Surrogate-model predictions

Zn(0001) on C(001) (diamond structure) by ML-r2SCAN+rVV10 (remark: this method failed its lab check) => work of separation 1.61 J/m^2
P63/mmc Re(10-10) on Pa-3 PtP2(110) by ML-r2SCAN+rVV10 (remark: this method failed a lab check: work of separation) => work of separation 3.39 J/m^2
Pm-3m HoHg(110)/F-43m ZnS(100) interface by ML-r2SCAN+rVV10 (remark: this method failed a lab check: work of separation) => work of separation 2.02 J/m^2
W(110) on a fluorite-type BaF$_{2}$(110) substrate by ML-r2SCAN+rVV10 (remark: this method failed a lab check: a work of adhesion's change between two substrates) => work of separation 0.61 J/m^2